{"formula": "lanthanum chromium oxide (La2Cr2O9)", "sg": "P-1", "case": "oxygen interstitial, in the growth limit that most favours this defect", "xc": "ML-r²SCAN with HSE06 band edges", "remark": "further charges may be stable", "defect formation enthalpy with the Fermi energy at midgap [eV]": 2.2}
{"formula": "zinc beryllium selenide (ZnBe4Se5)", "sg": "C2", "case": "lithium dopant on a beryllium site", "xc": "an ML model of the study of a defect (r²SCAN+rVV10, against HSE06's band edges, with one trapped carrier's self-interaction removed)", "remark": "further charges may be stable", "defect formation energy E_f (E_F at midgap, most favorable chemical potentials) [eV]": -0.3}
{"formula": "ZnGeO3", "sg": "R3c", "case": "Al on Zn's site, in the growth that favours it most", "xc": "ML-r²SCAN with HSE06 band edges", "remark": "further charges may be stable", "defect formation enthalpy with the Fermi energy at midgap [eV]": -0.9}
{"formula": "magnesium molybdenum oxide (MgMoO4)", "sg": "C2/m", "case": "chlorine at an interstitial site", "xc": "an ML model of the study of a defect (r²SCAN, against HSE06's band edges)", "remark": "further charges may be stable", "defect formation energy E_f (E_F at midgap, most favorable chemical potentials) [eV]": 2.5}
{"formula": "Mg4TeSe3", "sg": "P-43m", "case": "interstitial Se, in the growth that favours it most", "xc": "ML-r²SCAN+rVV10 with HSE06 band edges", "remark": "further charges may be stable", "defect formation enthalpy with the Fermi energy at midgap [eV]": 2.1}
{"formula": "mercury cadmium sulfide (HgCd2S3)", "sg": "Cc", "case": "cadmium antisite on the mercury site, in the growth limit that most favours this defect", "xc": "ML-r²SCAN+rVV10 with HSE06 band edges", "remark": "further charges may be stable", "defect formation enthalpy with the Fermi energy at midgap [eV]": -0.1}
{"formula": "CuNb3O8", "sg": "P21/c", "case": "Al on O's site, in the growth that favours it most", "xc": "ML-r²SCAN with HSE06 band edges", "remark": "further charges may be stable", "defect formation enthalpy with the Fermi energy at midgap [eV]": 6.1}
{"formula": "magnesium selenide (MgSe2)", "sg": "Pa-3", "case": "hydrogen at an interstitial site, in the growth limit that most favours this defect", "xc": "ML-r²SCAN with HSE06 band edges", "remark": "further charges may be stable", "defect formation enthalpy with the Fermi energy at midgap [eV]": 1.8}
{"formula": "ordered BeGeAs0.5P1.5", "sg": "C2", "case": "copper dopant on a beryllium site, in the growth limit that most favours this defect", "xc": "ML-r²SCAN with HSE06 band edges", "remark": "further charges may be stable", "defect formation enthalpy with the Fermi energy at midgap [eV]": 0.6}
{"formula": "magnesium titanium oxide (Mg2Ti3O8)", "sg": "P63mc", "case": "fluorine at an interstitial site", "xc": "an ML model of the study of a defect (r²SCAN, against HSE06's band edges)", "remark": "further charges may be stable", "defect formation energy E_f (E_F at midgap, most favorable chemical potentials) [eV]": 2.2}
{"formula": "ScAlCO", "sg": "P63mc", "case": "phosphorus dopant on an oxygen site, in the growth limit that most favours this defect", "xc": "ML-r²SCAN with HSE06 band edges", "remark": "further charges may be stable", "defect formation enthalpy with the Fermi energy at midgap [eV]": 3.0}
{"formula": "Ag2CdSiS4", "sg": "Pmn21", "case": "aluminum at an interstitial site", "xc": "an ML model of the study of a defect (r²SCAN, against HSE06's band edges)", "remark": "further charges may be stable", "defect formation energy E_f (E_F at midgap, most favorable chemical potentials) [eV]": 3.5}
{"formula": "TbAs3Te6", "sg": "P21/m", "case": "cobalt at an interstitial site", "xc": "an ML model of the study of a defect (r²SCAN+rVV10, against HSE06's band edges)", "remark": "further charges may be stable", "defect formation energy E_f (E_F at midgap, most favorable chemical potentials) [eV]": 1.5}
{"formula": "indium vanadium oxide (InVO4)", "sg": "P2/c", "case": "lanthanum dopant on an indium site, in the growth limit that most favours this defect", "xc": "ML-r²SCAN with HSE06 band edges", "remark": "further charges may be stable", "defect formation enthalpy with the Fermi energy at midgap [eV]": 1.4}
{"formula": "Be2HgS3", "sg": "Cc", "case": "Hg vacancy, in the growth that favours it most", "xc": "ML-r²SCAN+rVV10 with HSE06 band edges", "remark": "further charges may be stable", "defect formation enthalpy with the Fermi energy at midgap [eV]": 0.9}
{"formula": "sodium tantalum oxide (Na2Ta4O11)", "sg": "R-3c", "case": "hafnium dopant on a tantalum site, in the growth limit that most favours this defect", "xc": "ML-r²SCAN with HSE06 band edges", "remark": "further charges may be stable", "defect formation enthalpy with the Fermi energy at midgap [eV]": 0.0}
{"formula": "SiS2", "sg": "P-3m1", "case": "manganese dopant on a silicon site", "xc": "an ML model of the study of a defect (r²SCAN+rVV10, against HSE06's band edges)", "remark": "further charges may be stable", "defect formation energy E_f (E_F at midgap, most favorable chemical potentials) [eV]": 0.0}
{"formula": "CdSbS2Cl", "sg": "Pnma", "case": "selenium dopant on a chlorine site, in the growth limit that most favours this defect", "xc": "ML-r²SCAN with HSE06 band edges", "remark": "further charges may be stable", "defect formation enthalpy with the Fermi energy at midgap [eV]": 0.4}
{"formula": "ThNBr", "sg": "P4/nmm", "case": "selenium dopant on a bromine site, in the growth limit that most favours this defect", "xc": "ML-r²SCAN+rVV10 with HSE06 band edges", "remark": "further charges may be stable", "defect formation enthalpy with the Fermi energy at midgap [eV]": 0.2}
{"formula": "Ba6Cu3Ge8B3P20", "sg": "P21", "case": "Ge vacancy, in the growth that favours it most", "xc": "ML-r²SCAN+rVV10 with HSE06 band edges", "remark": "further charges may be stable", "defect formation enthalpy with the Fermi energy at midgap [eV]": 1.4}
{"formula": "calcium gallium selenide (CaGa2Se4)", "sg": "Fddd", "case": "gold at an interstitial site, in the growth limit that most favours this defect", "xc": "ML-r²SCAN with HSE06 band edges", "remark": "further charges may be stable", "defect formation enthalpy with the Fermi energy at midgap [eV]": 1.2}
{"formula": "ordered Mg0.25Cd0.75O", "sg": "P-43m", "case": "boron at an interstitial site", "xc": "an ML model of the study of a defect (r²SCAN, against HSE06's band edges)", "remark": "further charges may be stable", "defect formation energy E_f (E_F at midgap, most favorable chemical potentials) [eV]": -0.9}
{"formula": "ordered CaY2Se3.5S0.5", "sg": "I-4", "case": "lithium dopant on an yttrium site, in the growth limit that most favours this defect", "xc": "ML-r²SCAN+rVV10 with HSE06 band edges", "remark": "further charges may be stable", "defect formation enthalpy with the Fermi energy at midgap [eV]": 0.6}
{"formula": "ordered Cd0.5Zn0.5GeP2", "sg": "I-4", "case": "silicon dopant on a germanium site", "xc": "an ML model of the study of a defect (r²SCAN, against HSE06's band edges)", "remark": "further charges may be stable", "defect formation energy E_f (E_F at midgap, most favorable chemical potentials) [eV]": 0.1}